Approximate values from a learned model for known or invented materials (not calculations)

ML-r2SCAN run on triclinic FeSb4O12 (P1), (011) surface finished: ionization potential (IP) = 7.59 eV
ML-r2SCAN run on Bi2Se5 (C2/m), (110) surface finished: ionization potential (IP) = 5.26 eV
ML-r2SCAN run on orthorhombic MgGa2GeP4 (Pmn21), (010) surface finished: ionization potential (IP) = 5.53 eV
ML-r2SCAN run on orthorhombic H6BeO4 (Pmmn), (021) surface finished: ionization potential (IP) = 6.66 eV
ML-r2SCAN run on SnBe2Te3 (Imm2), (013) surface finished: ionization potential (IP) = 4.95 eV
ML-r2SCAN run on MgCo2O4 (P2/m), (010) surface finished: ionization potential (IP) = 5.04 eV
ML-r2SCAN run on orthorhombic Y2SeS2 (Immm), (114) surface finished: ionization potential (IP) = 5.69 eV
ML-r2SCAN+rVV10 run on tetragonal BeAl3CdGe5As7 (I-42m), (102) surface finished: ionization potential (IP) = 5.07 eV
ML-r2SCAN run on rhombohedral strontium titanate (R3c), (11-20) surface finished: ionization potential (IP) = 6.46 eV
ML-r2SCAN run on monoclinic Li4CaMg2Sn2N6 (C2/m), (13-1) surface finished: ionization potential (IP) = 3.77 eV
ML-r2SCAN+rVV10 run on monoclinic scandium(III) sulfide (Cc), (010) surface finished: ionization potential (IP) = 6.05 eV
ML-r2SCAN+rVV10 run on Rb2AgCl7 (Pnnm), (221) surface finished: ionization potential (IP) = 6.97 eV
ML-r2SCAN+rVV10 run on monoclinic ordered CdSn0.5Si0.5N2 (Pc), (011) surface finished: ionization potential (IP) = 4.96 eV
ML-r2SCAN run on trigonal AgAsO3 (P-31c), (0001) surface finished: ionization potential (IP) = 5.09 eV
ML-r2SCAN run on orthorhombic MgAl2SnSb4 (Pmn21), (010) surface finished: ionization potential (IP) = 4.93 eV
ML-r2SCAN run on monoclinic ScSiO3F (P21/c), (011) surface finished: ionization potential (IP) = 7.65 eV
ML-r2SCAN+rVV10 run on monoclinic Ag2Zn2SiO5 (P21/c), (010) surface finished: ionization potential (IP) = 5.77 eV
ML-r2SCAN run on monoclinic V3Ga2SbS9 (P21), (001) surface finished: ionization potential (IP) = 5.33 eV
ML-r2SCAN run on RbCdVO4 (Pnma), (110) surface finished: ionization potential (IP) = 6.18 eV
ML-r2SCAN run on orthorhombic barium disilicide (Pbcm), (111) surface finished: ionization potential (IP) = 3.22 eV
ML-r2SCAN run on monoclinic RaMo3O10 (P21/c), (100) surface finished: ionization potential (IP) = 7.53 eV
ML-r2SCAN run on monoclinic ordered Sr3Sb0.5AsP0.5 (P21/c), (112) surface finished: ionization potential (IP) = 2.75 eV
ML-r2SCAN+rVV10 run on YInS3 (I41/amd), (310) surface finished: ionization potential (IP) = 6.12 eV
ML-r2SCAN+U run on trigonal BeMn2F6 (P-31m), (10-11) surface finished: ionization potential (IP) = 6.84 eV
ML-r2SCAN run on orthorhombic ordered HfSn0.875Ge0.125O4 (Fmmm), (331) surface finished: ionization potential (IP) = 7.25 eV
ML-r2SCAN+rVV10 run on monoclinic Ag2ZnS2 (C2/m), (20-1) surface finished: ionization potential (IP) = 5.60 eV
ML-r2SCAN run on cubic RaCuNiWO6 (F-43m), (110) surface finished: ionization potential (IP) = 5.49 eV
ML-r2SCAN run on Cs3NbO4 (P63mc), (21-30) surface finished: ionization potential (IP) = 3.96 eV
ML-r2SCAN run on Sc4Zr3O12 (P-1), (-112) surface finished: ionization potential (IP) = 6.68 eV
ML-r2SCAN run on rhombohedral Pb3W2O9 (R-3c), (0001) surface finished: ionization potential (IP) = 5.97 eV
ML-r2SCAN+rVV10 run on BaCaSi (F-43m), (110) surface finished: ionization potential (IP) = 2.68 eV
ML-r2SCAN+U run on orthorhombic SrCa2N2 (Pbcn), (001) surface finished: ionization potential (IP) = 2.08 eV